To the reader: each result here is what a machine-learned model estimates the named functional would give, not a calculation or measurement. Some random noise has been added.

Estimated segregation energy for substitutional In at the plane of contact between Pb and Si(111) (remark: an idealized interface) (ML-predicted r2SCAN): about -1.01 eV.
Q: What is the ML-predicted r2SCAN interfacial dopant segregation energy for the As-on-Si substitution at the Si(110) face beneath a layer of Y (hcp) (remark: an idealized interface)? A: -1.47 eV.
As for one S atom in an interstitial position at the interface between NiB (relaxed from COD 9008947) and Si(110) (remark: an idealized interface), the best-site segregation energy (interface minus semiconductor interior) with ML-predicted r2SCAN comes out at -3.91 eV.
The bulk-to-interface segregation energy for B at an interstitial site sitting between the Mg2La film and the Si(111) surface (remark: an idealized interface), according to ML-predicted r2SCAN, is -3.73 eV.
The ML-predicted r2SCAN result for the dopant segregation energy of an interface between La2Ni3 and Si(001) containing a single Co interstitial (remark: an idealized interface) is -2.45 eV.
Next is Bi on the Si sublattice at the plane of contact between VGe2 and Si(110) (remark: an idealized interface), where ML-predicted r2SCAN puts the segregation energy (minimum dopant energy over interface sites minus its energy within the semiconductor) at -1.16 eV.
Here the dopant segregation energy (positive if the dopant prefers the semiconductor interior to every interface site) for Ni at an interstitial site at the interface that Si(110) forms with Mg (remark: an idealized interface) is given by ML-predicted r2SCAN as about -1.0 eV.
System: the amorphous Al2O3/Si(001) heterointerface hosting an extra S atom between lattice sites (remark: an idealized interface; a learned potential made the glass); functional: ML-predicted r2SCAN; interfacial dopant segregation energy: -1.27 eV.
This section concerns Sb on the Si sublattice at the boundary between SiGe(110) and a film of Y3Si5 (AlB2 type with ordered vacancies) (remark: an idealized interface), whose segregation energy (final minus initial energy as the dopant leaves the semiconductor interior for the best interface site) in ML-predicted r2SCAN is about -1.4 eV.
As for S substituting for Si at the SiGe(001) face beneath a layer of Mg (remark: an idealized interface), the segregation energy (best interface site versus semiconductor bulk, negative values favour pile-up) with ML-predicted r2SCAN comes out at -4.7 eV.
The value we adopt for the ML-predicted r2SCAN bulk-to-interface transfer energy (dopant energy at the best interface site minus that in the semiconductor) of an extra C atom between lattice sites placed at the Pt2Sn3-on-Si(111) interface (remark: an idealized interface) is -1.5 eV.
In the case of vanadium at an interstitial site placed at the TiSi-on-SiGe(110) interface (remark: an idealized interface), the segregation energy (minimum dopant energy over interface sites minus its energy within the semiconductor) from ML-predicted r2SCAN is about -2.0 eV.
For In substituting for Si located at the Si(001)/amorphous HfO2 boundary (remark: an idealized interface; a learned potential made the glass), we find the ML-predicted r2SCAN interface segregation energy to be 0.0 eV.
The ML-predicted r2SCAN value of the bulk-to-interface segregation energy for an interstitial Pd atom at an interface site in the Zr5Si3 (Mn5Si3 type)/Si(111) stack (remark: an idealized interface) is -1.80 eV.
What does ML-predicted r2SCAN give for the interfacial dopant segregation energy of interstitial Zn at the interface of Si(111) with an overlayer of CoSi (remark: an idealized interface)? -2.0 eV.
Using ML-predicted r2SCAN, we find that the segregation energy (negative when the best interface site is more stable than a site inside the semiconductor) for interstitial Co located at the Si(111)/BaGe (relaxed from COD 2311050) boundary (remark: an idealized interface) is -1.1 eV.
In the case of substitutional Be on the Ge site at the boundary between Ge(111) and a film of Mo3Si (remark: an idealized interface), the best-site segregation energy from ML-predicted r2SCAN is -0.5 eV.
